Estimated by a model fitted to DFT

Formula  Symmetry  Case  Functional  Remark  Result
HfZrO4  Pc  Mg on Zr's site next to Si on Hf's site, an ordered alloy  ML-estimated hybrid DFT (HSE06)  shallow levels aren't counted  transition level (-3/-4) above Ev 5.3 eV
alpha-quartz SiO2  No. 154  Sn on the Si site paired with Ga on the Si site  ML-estimated hybrid DFT (HSE06)  shallow levels aren't counted  double acceptor level (-1/-2) above Ev 7.29 eV
cubic Sc2O3  No. 206  vanadium at an interstitial site paired with F on the O site  estimated hybrid DFT (HSE06)  shallow levels aren't counted  triple donor level (+3/+2) above Ev 3.19 eV
hexagonal BN  -  O on the N site paired with F on the N site  surrogate hybrid DFT (HSE06)  shallow levels aren't counted  double donor level (+2/+1) above Ev 1.75 eV
monoclinic ZrO2  P21/c  C on O's site next to interstitial Mn  estimated hybrid DFT (HSE06)  shallow levels aren't counted  double acceptor level (-1/-2) above Ev 4.53 eV
θ-Al2O3  C2/m  Ga on Al's site next to Ti on Al's site  ML-predicted hybrid DFT (HSE06)  shallow levels aren't counted  donor level (+1/0) above Ev 3.66 eV
monoclinic Ga2O3  -  O self-interstitial paired with S on the O site  ML-predicted hybrid DFT (HSE06)  shallow levels aren't counted  transition level (+2/0) above Ev 2.34 eV
monoclinic HfO2  No. 14  S on the O site paired with Li on the Hf site  estimated hybrid DFT (HSE06)  shallow levels aren't counted  transition level (+5/+3) above Ev 1.23 eV